Sr0.5Ca0.5SnO3/BiAl0.25Sc0.75O3 on BaZr0.75Sn0.25O3(001) | an ML model of a dielectric-dependent hybrid + spin-orbit coupling (remark: this method failed a lab check) | valence-band edge of Sr0.5Ca0.5SnO3 above that of BiAl0.25Sc0.75O3: -1.2 eV
interface of PbHf0.5Sn0.5O3 with Ba0.5Sr0.5HfO3, strained to KTaO3 (001) | an ML model of a dielectric-dependent hybrid + spin-orbit coupling (remark: this method failed a lab check) | valence-band edge of PbHf0.5Sn0.5O3 above that of Ba0.5Sr0.5HfO3: 1.0 eV
interface of BiAl0.75Lu0.25O3 with NaSbO3, strained to AgNbO3 (001) | an ML model of a dielectric-dependent hybrid + spin-orbit coupling (remark: this method failed a lab check) | valence-band edge of BiAl0.75Lu0.25O3 above that of NaSbO3: 1.3 eV
interface of K0.5Ag0.5Nb0.75Sb0.25O3 with PbZr0.75Sn0.25O3, strained to KTaO3 (001) | an ML model of a dielectric-dependent hybrid + spin-orbit coupling (remark: this method failed a lab check) | valence-band edge of K0.5Ag0.5Nb0.75Sb0.25O3 above that of PbZr0.75Sn0.25O3: -0.6 eV
interface of β-AlGaO3 with β-Al0.75In0.5Ga0.75O3, strained to β-In2O3 (010) | an ML model of a dielectric-dependent hybrid + spin-orbit coupling (remark: this method failed a lab check) | valence-band edge of β-AlGaO3 above that of β-Al0.75In0.5Ga0.75O3: 0.0 eV
interface of β-AlIn0.25Ga0.75O3 with β-AlIn0.5Ga0.5O3, strained to β-Al0.25In0.25Ga1.5O3 (010) | an ML model of a dielectric-dependent hybrid + spin-orbit coupling (remark: this method failed a lab check) | valence-band edge of β-AlIn0.25Ga0.75O3 above that of β-AlIn0.5Ga0.5O3: 0.0 eV
interface of β-Al1.25In0.25Ga0.5O3 with β-Al0.75Ga1.25O3, strained to β-Al0.5Ga1.5O3 (−201) | an ML model of a dielectric-dependent hybrid + spin-orbit coupling (remark: this method failed a lab check) | valence-band edge of β-Al1.25In0.25Ga0.5O3 above that of β-Al0.75Ga1.25O3: 0.1 eV
β-AlIn0.5Ga0.5O3/β-Al0.5In0.25Ga1.25O3 on β-AlIn0.25Ga0.75O3(010) | an ML model of a dielectric-dependent hybrid + spin-orbit coupling (remark: this method failed a lab check) | valence-band edge of β-AlIn0.5Ga0.5O3 above that of β-Al0.5In0.25Ga1.25O3: -0.1 eV
interface of PbHfO3 with Ba0.5Sr0.5Sn0.75Ge0.25O3, strained to Ba0.5Sr0.5TiO3 (001) | an ML model of a dielectric-dependent hybrid + spin-orbit coupling (remark: this method failed a lab check) | valence-band edge of PbHfO3 above that of Ba0.5Sr0.5Sn0.75Ge0.25O3: 1.3 eV
interface of β-Al0.75In0.25GaO3 with β-Al0.5Ga1.5O3, strained to β-AlGaO3 (001) | an ML model of a dielectric-dependent hybrid + spin-orbit coupling (remark: this method failed a lab check) | valence-band edge of β-Al0.75In0.25GaO3 above that of β-Al0.5Ga1.5O3: 0.0 eV
interface of BaZr0.25Ti0.75O3 with PbTiO3, strained to GdScO3 (001) | an ML model of a dielectric-dependent hybrid + spin-orbit coupling (remark: this method failed a lab check) | valence-band edge of BaZr0.25Ti0.75O3 above that of PbTiO3: -1.1 eV
BaSnO3/KNbO3 on GdScO3(001) | an ML model of a dielectric-dependent hybrid + spin-orbit coupling (remark: this method failed a lab check) | valence-band edge of BaSnO3 above that of KNbO3: -0.5 eV
β-AlIn0.25Ga0.75O3/β-Al1.5Ga0.5O3 on β-AlGaO3(−201) | an ML model of a dielectric-dependent hybrid + spin-orbit coupling (remark: this method failed a lab check) | valence-band edge of β-AlIn0.25Ga0.75O3 above that of β-Al1.5Ga0.5O3: 0.4 eV
interface of BiInO3 with CaSnO3, strained to La0.5Bi0.5ScO3 (001) | an ML model of a dielectric-dependent hybrid + spin-orbit coupling (remark: this method failed a lab check) | valence-band edge of BiInO3 above that of CaSnO3: 1.5 eV
interface of Ba0.5Pb0.5TiO3 with BaTiO3, strained to SrTiO3 (001) | an ML model of a dielectric-dependent hybrid + spin-orbit coupling (remark: this method failed a lab check) | valence-band edge of Ba0.5Pb0.5TiO3 above that of BaTiO3: 0.7 eV
interface of PbZr0.75Ti0.25O3 with PbSnO3, strained to K0.5Na0.5TaO3 (001) | an ML model of a dielectric-dependent hybrid + spin-orbit coupling (remark: this method failed a lab check) | valence-band edge of PbZr0.75Ti0.25O3 above that of PbSnO3: 0.5 eV
interface of BaSnO3 with Ba0.5Ca0.5TiO3, strained to SrHf0.5Ti0.5O3 (001) | an ML model of a dielectric-dependent hybrid + spin-orbit coupling (remark: this method failed a lab check) | valence-band edge of BaSnO3 above that of Ba0.5Ca0.5TiO3: -0.9 eV
interface of CaTi0.75Ge0.25O3 with K0.5Ag0.5TaO3, strained to PbSn0.5Ti0.5O3 (001) | an ML model of a dielectric-dependent hybrid + spin-orbit coupling (remark: this method failed a lab check) | valence-band edge of CaTi0.75Ge0.25O3 above that of K0.5Ag0.5TaO3: -0.2 eV
PbZrO3/CaSnO3 on Ba0.5Sr0.5Hf0.25Sn0.75O3(001) | an ML model of a dielectric-dependent hybrid + spin-orbit coupling (remark: this method failed a lab check) | valence-band edge of PbZrO3 above that of CaSnO3: 1.5 eV
interface of YLuO3 with Ba0.5Pb0.5SnO3, strained to NdGaO3 (001) | an ML model of a dielectric-dependent hybrid + spin-orbit coupling (remark: this method failed a lab check) | valence-band edge of YLuO3 above that of Ba0.5Pb0.5SnO3: 0.5 eV
interface of β-Al0.5In0.25Ga1.25O3 with β-Al1.25In0.25Ga0.5O3, strained to β-Ga2O3 (001) | an ML model of a dielectric-dependent hybrid + spin-orbit coupling (remark: this method failed a lab check) | valence-band edge of β-Al0.5In0.25Ga1.25O3 above that of β-Al1.25In0.25Ga0.5O3: 0.3 eV
interface of β-Al0.75Ga1.25O3 with β-Al1.25Ga0.75O3, strained to β-Al0.5In0.25Ga1.25O3 (−201) | an ML model of a dielectric-dependent hybrid + spin-orbit coupling (remark: this method failed a lab check) | valence-band edge of β-Al0.75Ga1.25O3 above that of β-Al1.25Ga0.75O3: 0.2 eV
interface of β-Al0.75Ga1.25O3 with β-AlIn0.5Ga0.5O3, strained to β-Ga2O3 (010) | an ML model of a dielectric-dependent hybrid + spin-orbit coupling (remark: this method failed a lab check) | valence-band edge of β-Al0.75Ga1.25O3 above that of β-AlIn0.5Ga0.5O3: 0.1 eV
β-Al0.75Ga1.25O3/β-Al0.75In0.25GaO3 on β-Al0.5Ga1.5O3(−201) | an ML model of a dielectric-dependent hybrid + spin-orbit coupling (remark: this method failed a lab check) | valence-band edge of β-Al0.75Ga1.25O3 above that of β-Al0.75In0.25GaO3: -0.2 eV